Estimated by a model fitted to DFT

crystal & theory & remark & work of separation per unit area [J/m^2] \\
\hline
Ti6O(10-10) on top of MgPdF6(01-12) & ML-predicted r2SCAN+rVV10 & this method failed a lab check: work of separation & 9.6 \\